{"compound": "Na2MoTeO6", "space_group": "I4/m", "method": "ML-r2SCAN and HSE06", "static dielectric constant ε0": 28.0}
{"compound": "Sc5Ge2Sb2", "space_group": "Cmce", "method": "ML-r²SCAN", "shear elastic modulus [GPa]": 44.3}
{"compound": "Bi2Se3 monolayer/TiTe2 interface", "method": "ML-r2SCAN+rVV10 with HSE06 band edges", "remark": "this method failed a lab check", "n-type SBH [eV]": -0.37}
{"compound": "solid solution of oxygen in tungsten at a temperature of 900 K", "method": "ML-r²SCAN", "ΔG_seg at grain boundaries [eV]": -3.11}
{"compound": "MgPd2Te6", "space_group": "R-3", "method": "ML-r²SCAN", "Drude plasma energy ħΩ_p [eV]": 3.38}
{"compound": "GeSi2Se6", "space_group": "P-4n2", "system": "temperature: 300", "method": "ML-r²SCAN", "κL (avg., isotopically pure, 300 K, r2SCAN-BTE) [W m-1 K-1]": 2.71}
{"compound": "Nd3Cr2Sb7", "space_group": "Cmmm", "system": "(131) surface", "method": "ML-r²SCAN", "work function [eV]": 4.09}
{"compound": "TiMg on HfO2", "method": "ML-r²SCAN", "remark": "a learned potential made the glass", "unrelaxed work of adhesion [J/m2]": 2.42}
{"compound": "Ra4Ti11O26", "space_group": "P1", "method": "ML-r2SCANh", "static dielectric constant ε0": 36.0}
{"compound": "a-NbScOx (Nb:Sc = 80:20)", "method": "ML-r2SCAN+rVV10", "remark": "a learned potential made the glass", "formation energy per atom [eV per atom]": -3.01}
{"compound": "ScFe2BiS2O12", "space_group": "P21/c", "method": "ML-r2SCAN+U", "shear elastic modulus [GPa]": 54}
{"compound": "Nb2Se (001)/BaCd2P2 (10-11) [P-3m1] interface", "method": "ML-r2SCAN+rVV10 with HSE06 band edges", "remark": "this method failed a lab check", "n-type SBH [eV]": 0.67}
{"compound": "BaAu2SnSe4", "space_group": "I222", "system": "temp. 300 K", "method": "ML-r2SCAN+rVV10", "lattice thermal conductivity κl in the absence of isotopic disorder [W m-1 K-1]": 0.85}
{"compound": "TeS2", "space_group": "P212121", "method": "ML-r2SCAN and PBEsol+U", "static dielectric constant ε0": 13.9}
{"compound": "AgLuTe2", "space_group": "Pmn21", "method": "ML-r2SCAN+rVV10", "shear elastic modulus [GPa]": 19.0}
{"compound": "ZnAl2O4", "space_group": "P4122", "system": "(110) surface", "method": "ML-r2SCAN+U", "E_vac − E_VBM [eV]": 6.39}